| Compound | Method | Remark | CBO (second layer relative to the first layer) [eV] |
|---|---|---|---|
| LaScO3/LaAl0.25Sc0.75O3 on PrScO3(001) | an ML model of a dielectric-dependent hybrid + SOC | this method failed a lab check | 0.06 |
| interface of Y$_{0.5}$Bi$_{0.5}$ScO$_3$ with Sr$_{0.5}$Ca$_{0.5}$Zr$_{0.5}$Ti$_{0.5}$O$_3$ grown on SrZr$_{0.75}$Sn$_{0.25}$O$_3$(001) | an ML model of a dielectric-dependent hybrid + SOC | this method failed a lab check | -0.56 |
| interface of β-Al$_{1.5}$In$_{0.5}$O$_3$ with β-Al$_{0.5}$In$_{0.25}$Ga$_{1.25}$O$_3$ grown on β-Al$_{0.5}$Ga$_{1.5}$O$_3$(001) | an ML model of a dielectric-dependent hybrid + SOC | this method failed a lab check | -0.59 |
| Ba0.5Ca0.5TiO3/NaSbO3 on LaAlO3(001) | an ML model of a dielectric-dependent hybrid + SOC | this method failed a lab check | -0.69 |
| NaNbO3/BaSn0.25Ti0.75O3 on NaSbO3(001) | an ML model of a dielectric-dependent hybrid + SOC | this method failed a lab check | 0.21 |
| La0.5Y0.5ScO3/Sr0.5Pb0.5HfO3 on Ba0.5Pb0.5Zr0.5Ge0.5O3(001) | an ML model of a dielectric-dependent hybrid + SOC | this method failed a lab check | -1.41 |
| SrZr0.75Sn0.25O3/BiScO3 on SrTiO3(001) | an ML model of a dielectric-dependent hybrid + SOC | this method failed a lab check | -1.41 |
| LaScO3/LaAl0.75Lu0.25O3 on Ba0.5Pb0.5SnO3(001) | an ML model of a dielectric-dependent hybrid + SOC | this method failed a lab check | -0.01 |
| LaAl0.25Y0.75O3/Sr0.5Pb0.5ZrO3 on SrTiO3(001) | an ML model of a dielectric-dependent hybrid + SOC | this method failed a lab check | -1.94 |
| interface of NaNb$_{0.5}$Sb$_{0.5}$O$_3$ with potassium tantalate grown on K$_{0.5}$Ag$_{0.5}$SbO$_3$(001) | an ML model of a dielectric-dependent hybrid + SOC | this method failed a lab check | -0.55 |
| β-Sc2O3/β-Al1.25In0.25Ga0.5O3 on β-Al0.25Ga1.75O3(001) | an ML model of a dielectric-dependent hybrid + SOC | this method failed a lab check | -0.63 |
| β-Al1.5In0.5O3/β-Al0.5In0.5GaO3 on β-AlGaO3(010) | an ML model of a dielectric-dependent hybrid + SOC | this method failed a lab check | -0.96 |
| AgNbO3/PbZr0.25Ge0.75O3 on BaSnO3(001) | an ML model of a dielectric-dependent hybrid + SOC | this method failed a lab check | 0.70 |
| interface of Ba$_{0.5}$Sr$_{0.5}$HfO$_3$ with silver niobate grown on PrScO$_3$(001) | an ML model of a dielectric-dependent hybrid + SOC | this method failed a lab check | -2.59 |
| interface of strontium germanate with K$_{0.5}$Ag$_{0.5}$Ta$_{0.75}$Sb$_{0.25}$O$_3$ grown on YAl$_{0.25}$Lu$_{0.75}$O$_3$(001) | an ML model of a dielectric-dependent hybrid + SOC | this method failed a lab check | 1.45 |
| interface of YGa$_{0.75}$Lu$_{0.25}$O$_3$ with CaHf$_{0.75}$Sn$_{0.25}$O$_3$ grown on KTa$_{0.75}$Nb$_{0.25}$O$_3$(001) | an ML model of a dielectric-dependent hybrid + SOC | this method failed a lab check | 0.28 |